Values estimated by a neural network for possibly hypothetical materials.

When Y2Sc2SnSiO [P4/nmm] is calculated with ML-DFT (r2SCAN), the bulk modulus K is 90 GPa.